Estimates from a network trained on simulations for materials that may not exist.

According to ML-r2SCAN+rVV10 with HSE06 band edges, a hydrogen interstitial defect in BCdSSb in R3m (at the allowed chemical potentials that minimize its formation energy) (remark: further charges may be stable) has an energy of formation for net charge +1 with the electron chemical potential at the VBM of 1.21 eV.
According to ML-GGA-PBEsol, CdIn₃S₂Si₂Te₂ in P3̄m1 has an E-modulus of 40.4 GPa.
According to ML-r2SCAN meta-GGA, B₂Ru₃Ta in P6/mmm has a C12 of 206 GPa.
At the ML-r2SCAN+U+rVV10 level, AlCr₂NO₁₀ in C2/m shows an estimated hydrostatic deformation potential of the gap (dE_g/dlnV) of 0.07 eV.
According to ML-r2SCAN+rVV10, Fm-3m K2SnCl6(111) on Cmc21 Zn2PN3(100) has a shortest film–substrate distance of 2.57 Å.
According to ML-r2SCAN+rVV10 shifted to the HSE06 gap, Ag₂F₆KPu in R3̄ has an ideal solar cell efficiency for a 0.5 μm thick absorber with direct absorption only of 2.1 %.
According to ML-HSE06 hybrid DFT, Cr₂F₈Pb in C2/m has a birefringence magnitude of 0.076.
According to ML-HSE06 hybrid DFT, B₆FeLaO₁₈Sr₆ in R3̄ has a birefringence magnitude of 0.026.